Surrogate-model predictions

| formula | theory | work of separation [J/m²] |
|---|---|---|
| InP(111)A (F-43m) on a MgI<sub>2</sub>(0001) (P-3m1) substrate | ML-estimated r²SCAN+rVV10 | 0.3 |
| Mo(110) (Im-3m) on a LiGa(110) (Fd-3m) substrate | ML-estimated r²SCAN+rVV10 | 3.5 |